Machine-learning estimates, not calculations

{"compound": "Ag(110) [Fm-3m] on La₁₀Si₈O₃(10-10) [P6/mmm]", "method": "ML-r2SCAN+rVV10", "work of separation [J/m²]": 1.9}
{"compound": "ScB₂(0001) [P6/mmm] on BP(111)B [F-43m]", "method": "ML-r2SCAN+rVV10", "remark": "this method failed a lab check: work of separation", "work of separation [J/m²]": 3.7}
{"compound": "P21/c ZnAs2(100) on P2/c Lu2WO6(001)", "method": "ML-r2SCAN+rVV10", "work of separation [J/m²]": 0.6}
{"compound": "Zr₂Si(101) [I4/mcm] on VNi₃(101) [I4/mmm]", "method": "ML-r2SCAN+rVV10", "work of separation [J/m²]": 4.6}
{"compound": "LaMg(111) [Pm-3m] on NdOBr(001) [P4/nmm]", "method": "ML-r2SCAN+rVV10", "remark": "this method failed a lab check: work of separation", "work of separation [J/m²]": 0.5}
{"compound": "Ni₂Si(101) [Pnma] on Ag₂O₃(110) [Fdd2]", "method": "ML-r2SCAN+rVV10", "remark": "this method failed a lab check: work of separation", "work of separation [J/m²]": 5.1}
{"compound": "Ir₄Si₅(001) [P2₁/m] on WC(10-11) [P-6m2]", "method": "ML-r2SCAN+rVV10", "work of separation [J/m²]": 4.2}
{"compound": "La(111) in contact with TaN(11−20) (ε-TaN structure)", "method": "ML-r2SCAN+rVV10", "remark": "this method has passed no lab check, and failed one on pairs that react", "work of separation [J/m²]": 2.8}
{"compound": "Pm-3m ScPt3(111) on Pm-3m TiTc(111)", "method": "ML-r2SCAN+rVV10", "work of separation [J/m²]": 4.2}
{"compound": "TaNi₂(001) [I4/mmm] on Ti₂GaC(0001) [P6₃/mmc]", "method": "ML-r2SCAN+rVV10", "work of separation [J/m²]": 4.9}
{"compound": "Cu(001) on SrMoO4(001) (scheelite structure)", "method": "ML-r2SCAN+rVV10", "remark": "this method failed a lab check: a work of adhesion's change between two substrates", "work of separation [J/m²]": 0.7}
{"compound": "Ce(001) in contact with HfSi(111) (FeB type)", "method": "ML-r2SCAN+rVV10", "remark": "this method has passed no lab check, and failed one on pairs that react", "work of separation [J/m²]": 2.7}
{"compound": "R-3m RbErO2(0001) on P63/mmc BN(0001)", "method": "ML-r2SCAN+rVV10", "work of separation [J/m²]": 0.2}
{"compound": "I4/mcm Mo5Si3(100) on Pbca HfO2(001)", "method": "ML-r2SCAN+rVV10", "remark": "this method failed a lab check: work of separation", "work of separation [J/m²]": 2}
{"compound": "I41/amd Mo2N(101) on Pnnm Pd2B(101)", "method": "ML-r2SCAN+rVV10", "work of separation [J/m²]": 4.2}
{"compound": "K(110) [Im-3m] on Pt(100) [Fm-3m]", "method": "ML-r2SCAN+rVV10", "work of separation [J/m²]": 1.8}